Neural-network predictions (not first-principles results).

ML-DFT-r2SCAN run on Mn5Al4Cr10Ga8 (P-4m2) finished: minimum plasma energy ħω_p = 1.26 eV
ML-GW (G0W0 from r2SCAN) run on Sr3MgNb2O9 (P-3m1) finished: predicted band gap in the presence of spin-orbit coupling = 4.78 eV